Machine-learning estimates, not calculations

AlN, Nb_Al–C_N complex; ML-estimated hybrid DFT (HSE06) (remark: shallow levels aren't counted); transition level above valence band (+1/0) 3.88 eV
polar orthorhombic HfO₂ (Pca2₁, orthorhombic), V_O–Ni_Hf complex; surrogate hybrid DFT (HSE06) (remark: shallow levels aren't counted); transition level above valence band (-5/-6) 6.06 eV
monoclinic ZrO2 (P21/c), Ba on Zr's site next to Mg on Zr's site; estimated hybrid DFT (HSE06) (remark: shallow levels aren't counted); transition level above valence band (0/-2) 1.4 eV
alpha-quartz SiO₂, V_O–Zn_Si complex; ML-hybrid DFT (HSE06) (remark: shallow levels aren't counted); transition level above valence band (+2/+1) 0.19 eV
hexagonal La₂O₃ (P3̄m1, trigonal), Sn_La–C_O complex; ML-predicted hybrid DFT (HSE06) (remark: shallow levels aren't counted); transition level above valence band (+3/+1) 3.06 eV
GaN, Mnᵢ–Cd_Ga complex; estimated hybrid DFT (HSE06) (remark: shallow levels aren't counted); transition level above valence band (0/-1) 2.9 eV
4H-SiC, Fᵢ–Ge_C complex; ML-estimated hybrid DFT (HSE06) (remark: shallow levels aren't counted); transition level above valence band (+2/+1) 0.33 eV
alpha-quartz GeO₂ (P3₁21, trigonal), Hf_Ge–Ag_Ge complex; ML-estimated hybrid DFT (HSE06) (remark: shallow levels aren't counted); transition level above valence band (0/-1) 1.65 eV
Si, Cᵢ–Ag_Si complex; ML-hybrid DFT (HSE06) (remark: shallow levels aren't counted); transition level above valence band (0/-1) 0.63 eV
ZrHfO₄ (Pc, monoclinic), Beᵢ–Hf_O complex, chemically ordered alloy; ML-estimated hybrid DFT (HSE06) (remark: shallow levels aren't counted); transition level above valence band (-2/-4) 5.47 eV
wurtzite BeO (P6₃mc, hexagonal), Cu_Be–Ca_Be complex; estimated hybrid DFT (HSE06) (remark: shallow levels aren't counted); transition level above valence band (0/-1) 4.07 eV
h-BN, Ga_B–Be_B complex; ML-predicted hybrid DFT (HSE06) (remark: shallow levels aren't counted); transition level above valence band (0/-1) 1.2 eV
beta-Ga₂O₃, Li_Ga–As_Ga complex; estimated hybrid DFT (HSE06) (remark: shallow levels aren't counted); transition level above valence band (+2/+1) 0.73 eV
wurtzite ZnO (P63mc), Cd on Zn's site next to interstitial N; ML-hybrid DFT (HSE06) (remark: shallow levels aren't counted); transition level above valence band (+2/+1) 0.47 eV
sapphire (Al₂O₃), complex of interstitial vanadium and Mg substituting for Al; ML-hybrid DFT (HSE06) (remark: shallow levels aren't counted); transition level above valence band (0/-1) 6.72 eV
beta-Si3N4 (P63/m), Mg on Si's site next to interstitial Na; ML-hybrid DFT (HSE06) (remark: shallow levels aren't counted); transition level above valence band (0/-1) 0.83 eV
2H-MoS2 (P63/mmc), Hf on Mo's site next to Li on Mo's site; ML-estimated hybrid DFT (HSE06) (remark: shallow levels aren't counted); transition level above valence band (0/-1) 0.01 eV
bixbyite Sc₂O₃, Ti_Sc–Ti_Sc complex; ML-predicted hybrid DFT (HSE06) (remark: shallow levels aren't counted); transition level above valence band (-1/-2) 5.31 eV
MgO, La_Mg–B_Mg complex; surrogate hybrid DFT (HSE06) (remark: shallow levels aren't counted); transition level above valence band (-1/-3) 6.4 eV
C (Fd3̄m, cubic), S_C–Cl_C complex; ML-predicted hybrid DFT (HSE06) (remark: shallow levels aren't counted); transition level above valence band (+2/+1) 1.52 eV
zinc-blende SiGe, C_Si–Bi_Ge complex, chemically ordered alloy; ML-predicted hybrid DFT (HSE06) (remark: shallow levels aren't counted); transition level above valence band (0/-1) 1.07 eV
ZnGaInO₄ (P2/m, monoclinic), Fᵢ–Ge_Ga complex, chemically ordered alloy; estimated hybrid DFT (HSE06) (remark: shallow levels aren't counted); transition level above valence band (+1/0) 0.47 eV
alpha-CaF₂, Naᵢ–Mg_Ca complex; ML-hybrid DFT (HSE06) (remark: shallow levels aren't counted); transition level above valence band (+1/0) 8.68 eV